# Values estimated by a neural network for possibly hypothetical materials (not simulated directly)

Calculations on an amorphous SiO$_2$/HfO$_2$ gate stack with 75% Ca–25% Sn oxide dipole layer with ML-r²SCAN (remark: a learned potential made the glass; this method failed a lab check; the HfO2 is largely crystalline) yield a shift in threshold voltage of -0.691 V. With ML-r²SCAN+rVV10, we obtain for NaLiZn4Al10Te20 in I-4 a formation energy from the elements of -0.60 eV atom⁻¹. Calculations on the ZrOsH$_3$(10$\bar{1}$1) surface in P$\bar{6}$2m, no. 189 with ML-r²SCAN yield an energy of fluorine adsorption with the regularized-restored SCAN (r²SCAN) functional of -1.70 eV. Calculations on Y$_2$W$_3$Al in R$\bar{3}$m, no. 166 with ML-r²SCAN, quasi-harmonic to first order yield a direction-averaged linear expansion coefficient α$_L$(300 K) computed with the r2SCAN functional of 7.0 ppm/K. Calculations on 2L-AgGaP$_2$Se$_6$ with ML-r²SCAN+rVV10 (remark: this method failed a lab check) yield a work of separation of 0.266 J/m². Calculations on the CuSr/Al$_2$O$_3$ interface with ML-r²SCAN (remark: a learned potential made the glass) yield an unrelaxed work of adhesion of 2.12 J/m². With ML-r²SCAN, we obtain for Ca$_2$Al$_3$Ge in R$\bar{3}$m, no. 166 a formation energy from the elements of -0.40 eV atom⁻¹. With ML-r²SCAN, we obtain for CeIr$_{12}$Rh$_3$ in P4/mmm, no. 123 a predicted E$_{gap}$ of 0.00 eV. Calculations on the GeNbS$_2$(10$\bar{1}$1) surface in P6$_3$/mmc, no. 194 with ML-r²SCAN yield a work function φ of 4.67 eV. Calculations on YZn/diamond(100) with ML-r²SCAN with HSE06 band edges (remark: this method failed a lab check) yield an electron injection barrier of 4.48 eV. With ML-r²SCAN+rVV10, we obtain for amorphous Si75B25 oxynitride with 42% N (remark: a learned potential made the glass) a mass density of 2.44 g/cm³. With ML-r²SCAN+rVV10 with HSE06 band edges, we obtain for ML PdS$_2$ contacted by Tl(0001) (remark: this method failed a lab check) an electron injection barrier of 0.43 eV.